Properties predicted by machine learning for possibly hypothetical materials (not first-principles results).

1. amorphous SiO₂/HfO₂ interface modified by an oxide layer of 50 at.% Po and 50 at.% Ta on a cation basis: ML-r2SCAN (remark: a learned potential made the glass; this method failed a lab check; the HfO2 is largely crystalline) ΔV_th -0.803 V
2. amorphous SiO2/HfO2 with an oxide layer of 75% Ti and 25% Yb: ML-r2SCAN (remark: a learned potential made the glass; this method failed a lab check; the HfO2 is largely crystalline) ΔV_th -0.066 V
3. amorphous SiO₂/HfO₂ interface modified by an oxide layer of 75 at.% Th and 25 at.% Ga on a cation basis: ML-r2SCAN (remark: a learned potential made the glass; this method failed a lab check; the HfO2 is largely crystalline) ΔV_th -0.291 V
4. amorphous SiO₂/HfO₂ interface modified by an oxide layer of 75 at.% Yb and 25 at.% Nd on a cation basis: ML-r2SCAN (remark: a learned potential made the glass; this method failed a lab check; the HfO2 is largely crystalline) ΔV_th -0.349 V
5. amorphous SiO₂/HfO₂ interface modified by an oxide layer of 75 at.% Ce and 25 at.% Bi on a cation basis: ML-r2SCAN (remark: a learned potential made the glass; this method failed a lab check; the HfO2 is largely crystalline) ΔV_th -0.555 V
6. amorphous SiO₂/HfO₂ interface modified by an oxide layer of 75 at.% Ac and 25 at.% P on a cation basis: ML-r2SCAN (remark: a learned potential made the glass; this method failed a lab check; the HfO2 is largely crystalline) ΔV_th -0.564 V
7. amorphous SiO₂/HfO₂ interface modified by an oxide layer of 50 at.% Po and 50 at.% Li on a cation basis: ML-r2SCAN (remark: a learned potential made the glass; this method failed a lab check; the HfO2 is largely crystalline) ΔV_th -1.030 V
8. amorphous SiO₂/HfO₂ interface modified by an oxide layer of 75 at.% Sm and 25 at.% Rb on a cation basis: ML-r2SCAN (remark: a learned potential made the glass; this method failed a lab check; the HfO2 is largely crystalline) ΔV_th -0.888 V
9. amorphous SiO2/HfO2 with an oxide layer of 50% La and 50% Sc: ML-r2SCAN (remark: a learned potential made the glass; this method failed a lab check; the HfO2 is largely crystalline) ΔV_th -0.418 V
10. amorphous SiO₂/HfO₂ interface modified by an oxide layer of 75 at.% Li and 25 at.% Ti on a cation basis: ML-r2SCAN (remark: a learned potential made the glass; this method failed a lab check; the HfO2 is largely crystalline) ΔV_th -0.780 V
11. amorphous SiO₂/HfO₂ interface modified by an oxide layer of 75 at.% Lu and 25 at.% Sc on a cation basis: ML-r2SCAN (remark: a learned potential made the glass; this method failed a lab check; the HfO2 is largely crystalline) ΔV_th -0.216 V
12. amorphous SiO₂/HfO₂ interface modified by an oxide layer of 75 at.% W and 25 at.% Sm on a cation basis: ML-r2SCAN (remark: a learned potential made the glass; this method failed a lab check; the HfO2 is largely crystalline) ΔV_th -0.257 V